{"formula": "silicon difluoride (SiF2)", "sg": "No. 136", "xc": "ML-r2SCAN", "enthalpy of formation [eV/atom]": -2.46}
{"formula": "Al4Zn10Cr3O25", "sg": "C2/m", "xc": "ML-r2SCAN", "enthalpy of formation [eV/atom]": -2.03}
{"formula": "Ba2In", "sg": "No. 136", "xc": "ML-PBEsol", "enthalpy of formation [eV/atom]": -0.32}
{"formula": "Nd3Pu9Sn4N4", "sg": "No. 143", "xc": "ML-r2SCAN+rVV10", "enthalpy of formation [eV/atom]": -1.02}
{"formula": "Ta2NiO4Se2", "sg": "No. 6", "xc": "ML-r2SCAN+rVV10", "enthalpy of formation [eV/atom]": -2.07}
{"formula": "zinc zirconate (ZnZrO3)", "sg": "No. 148", "xc": "ML-optB86b-vdW", "enthalpy of formation [eV/atom]": -2.70}
{"formula": "Ca3Te2O9", "sg": "No. 167", "xc": "ML-r2SCAN+rVV10", "enthalpy of formation [eV/atom]": -2.18}
{"formula": "MnTcC3N3", "sg": "No. 162", "xc": "ML-r2SCAN", "enthalpy of formation [eV/atom]": -0.02}